Machine-learning estimates, not calculations

wurtzite AlN (P63mc), Zr at a site normally held by Al directly beside substitutional Sr on the Al site; ML-predicted HSE06; binding energy of the neutral pair 4.05 eV
cubic InP (F-43m), interstitial Li paired with the Ga-on-P substitution at nearest-neighbour distance; ML-predicted HSE06; pair binding energy for a Fermi level at the conduction band's bottom 0.81 eV
4H-SiC (P63mc), interstitial Cr and the S_C substitutional defect side by side; estimated HSE06; complex binding energy with E_F at mid-gap -0.61 eV
rutile TiO2, F atom occupying an O site next to an extra, interstitial Mn atom; ML-predicted HSE06; binding energy (positive if they attract) (F_O(+1) + Mn_i(+3) → F_O–Mn_i(+4)) -0.08 eV
HfO2 (Pca21), copper interstitial paired with a hydrogen atom at an interstitial site; estimated HSE06; binding energy (positive if they attract) (Cu_i(-3) + H_i(-1) → Cu_i–H_i(-4)) 0.29 eV
germanium, Bi_Ge-Pd_Ge complex; ML-predicted HSE06; charge-neutral pair binding energy 0.86 eV
m-ZrO2, interstitial Cl atom and a single N atom replacing O side by side; ML-HSE06; binding energy of the neutral pair 1.76 eV
wurtzite GaN, complex of a Hf_Ga substitution and an Y atom occupying a Ga site; estimated HSE06; binding energy evaluated at the conduction band's bottom 0.07 eV
wurtzite BeO (P63mc), As replacing a Be atom next to Hf in place of one Be atom; surrogate HSE06; complex binding energy, As_Be(-1) + Hf_Be(+1) → As_Be–Hf_Be(0) 2.07 eV
C (Fd-3m), arsenic substituting for carbon next to a chromium atom at an interstitial site; ML-estimated HSE06; complex binding energy for total charge +1 1.26 eV
BN (F-43m), C_N-Cu_i complex; ML-predicted HSE06; binding energy of the neutral pair 5.39 eV
zinc-blende ZnS, Mn substituting for Zn beside As on the S site; ML-HSE06; E_B (neutral) 0.9 eV
B4 ZnO, Hf_Zn-Cu_i complex; ML-HSE06; binding energy (attraction positive) for Hf_Zn(+2) + Cu_i(+2) → Hf_Zn–Cu_i(+4) -1.68 eV
zinc-blende GaAs, Hf on Ga's site next to Zn on Ga's site; ML-predicted HSE06; binding energy for all-neutral constituents 1.67 eV
fluorite CaF2, first-neighbour pair formed by an extra N atom between lattice sites and one Sb atom in place of a host Ca atom; ML-predicted HSE06; binding energy (positive if they attract) (Sb_Ca(+1) + N_i(+1) → Sb_Ca–N_i(+2)) -0.07 eV
diamond cubic Si, Fe_i interstitial beside a Cu_i interstitial; estimated HSE06; energy gain upon Cu_i(+1) + Fe_i(0) → Cu_i–Fe_i(+1) 0.31 eV